Formula  Space group  System  Functional  Remark  Result
trigonal TiV2Sn6(20-21)  P-31m  -  ML-r²SCAN  -  work function 4.21 eV
orthorhombic Li5Fe3O8  C222  -  ML-HSE  -  electronic permittivity 5.36
trigonal SrLa4ZnSiSb3  P-3m1  -  ML-r2SCAN+rVV10  -  bulk modulus 52 GPa
Au(111) on Ti-ended Ti2AlC(0001) (211 MAX structure)  -  -  ML-r2SCAN+rVV10  this method failed a lab check  work of separation 4.42 J/m²
β-Al1.25In0.25Ga0.5O3/β-Al0.75In0.25GaO3, (001) orientation, at the in-plane lattice constant of β-Al0.5Ga1.5O3  -  -  an ML model of a dielectric-dependent hybrid + SOC  this method failed a lab check  electron barrier from the first layer into the second -0.23 eV
tetragonal AgZn2InTe4  I-42m  point defect Cu(i)  an ML model of the study of a defect (r2SCAN, against HSE06's band edges)  further charges may be stable  defect's formation energy in mid-gap, under the growth that favours it 1.14 eV
P63/mmc RhTe(10-10) on P4/mmm MnIr(110)  -  -  ML-r2SCAN+rVV10  this method failed a lab check  work of separation 2.65 J/m²
Ca6Mg2ZnSb3As3  P-1  Li on Mg's site  ML-r2SCAN with HSE06 band edges  further charges may be stable  transition level above valence band (0/-1) 0.02 eV
tetragonal Pd5SiBi  P4/mmm  -  ML-r²SCAN  -  bulk modulus 154 GPa
orthorhombic Sr9ScIn3Se9S6(103)  Immm  from the bulk band edges  ML-r²SCAN  -  ionization energy 4.95 eV
tetragonal Sr3GeCl8  I4/mmm  -  ML-r2SCAN+rVV10  -  formation energy -2.44 eV per atom
orthorhombic Sr2CdSbP  Cmc21  at 300 K  ML-r2SCAN+rVV10  -  isotopically pure lattice thermal conductivity 1.75 W/(m K)
W24Mo7Sb  Fm-3m  -  ML-r²SCAN  -  plasma frequency 5.07 eV
LaScO3/Ba0.5Sr0.5Sn0.25Ti0.75O3, (001) orientation, at the in-plane lattice constant of LaScO3  -  -  an ML model of a dielectric-dependent hybrid + SOC  this method failed a lab check  electron barrier from the first layer into the second -2.56 eV
rhombohedral PrCaPS  R-3m  at 300 K  ML-r²SCAN  -  isotopically pure lattice thermal conductivity 7.1 W/(m K)
monoclinic K2IrH2F8  P21/c  -  ML-r²SCAN  -  estimated band gap 0.71 eV